Machine-learning estimates for possibly hypothetical materials:

Calculations on InTaO4(110) with a TaS2(0001) overlayer with ML-r²SCAN+rVV10 with HSE06 band edges (remark: this method failed a lab check) yield an n-type Schottky barrier height of 3.63 eV.